A fitted model's guesses for real and hypothetical materials:

Formula & Symmetry & Functional & Static ε_r \\
\hline
TlScS2 & R-3m & ML-r²SCAN and r²SCAN+rVV10 & 27.6 \\
HfSi2O6 & #15 & ML-r2SCAN meta-GGA & 7.2 \\
Tl3UF7 & Cm & ML-r²SCAN+U and HSE06 & 16.4 \\
AgK2F3 & #71 & ML-r2SCAN meta-GGA & 6.7 \\
MgZnSe2 & P-4m2 & ML-r2SCAN meta-GGA & 8.0 \\
FeZn2CaF8 & #82 & ML-r²SCAN+U and HSE06 & 12.1 \\
π-terbium orthoborate & #15 & ML-r2SCAN meta-GGA & 11.4 \\
Sc2MgIrO6 & P21/c & ML-r²SCAN and HSE06 & 18.3 \\
NiCrO2 & R-3m & ML-r²SCAN+U and HSE06 & 10.1 \\
Sr2BTaN4 & #82 & ML-HSE06 hybrid DFT & 15.4 \\
ZnCa3C4Cl4O8 & #12 & ML-r2SCAN meta-GGA & 6.9 \\
B3AsSe3 & Pmn21 & ML-r²SCAN and r²SCAN+rVV10 & 8.8 \\
HfCr2MgS6 & #146 & ML-r²SCAN and r²SCAN+rVV10 & 16.8 \\
AlCdSbSe & #160 & ML-HSE06+D3 & 10.3 \\
MgBeS2 & P63mc & ML-r2SCAN meta-GGA & 7.4 \\
HfGeS3 & #160 & ML-r²SCAN and r²SCAN+rVV10 & 24.3 \\
Hg3MgO4 & #12 & ML-r2SCAN meta-GGA & 10.7 \\
Sn3GeO4F6 & #42 & ML-r²SCAN+rVV10 and HSE06 & 12.4 \\
Lu2GeO5 & #15 & ML-PBEsol+U & 11.2 \\
BaPtO2 & P21/c & ML-HSE06 hybrid DFT & 14.8 \\
VMn2HF7 & #12 & ML-r²SCAN+U and HSE06 & 6.6 \\
Hf2NaK3S6 & #12 & ML-r²SCAN and r²SCAN+rVV10 & 12.8 \\
In2AgAsS2 & #9 & ML-r²SCAN+U+rVV10 and HSE06 & 11.1 \\
Ti3GeSe3SO20 & #85 & ML-r²SCAN+U and HSE06 & 13.3 \\